Surrogate-model predictions

Within ML-estimated r²SCAN+rVV10, BeSe(110) with a SnSe(100) [Pnma] overlayer is found to have an ideal work of separation of 0.28 J/m².

HfTe$_{5}$(010) with a VH$_{2}$(111) overlayer was studied in ML-estimated r²SCAN+rVV10, where its ideal work of separation equals 0.49 J/m².

Within ML-estimated r²SCAN+rVV10, Li(110) on YF3(111) (β-YF3 structure) (remark: this method failed a lab check: a work of adhesion's change between two substrates) is found to have an ideal work of separation of 1.04 J/m².

CoSn$_{2}$(110) with a ScSe(100) overlayer was studied in ML-estimated r²SCAN+rVV10, where its ideal work of separation equals 1.21 J/m².

BaSb$_{2}$O$_{6}$(10-11) with a B$_{6}$P(10-11) overlayer was studied in ML-estimated r²SCAN+rVV10, where its ideal work of separation equals 2.63 J/m².

Mo$_{2}$B(101) with a Na(110) overlayer was studied in ML-estimated r²SCAN+rVV10, where its ideal work of separation equals 1.44 J/m².

CdZnTe$_{2}$(001) [zincblende (100)] with a HgI$_{2}$(001) overlayer was studied in ML-estimated r²SCAN+rVV10, where its ideal work of separation equals 0.26 J/m².

Within ML-estimated r²SCAN+rVV10, P-421c Pd4S(110) on Fm-3m Ag(100) is found to have an ideal work of separation of 2.82 J/m².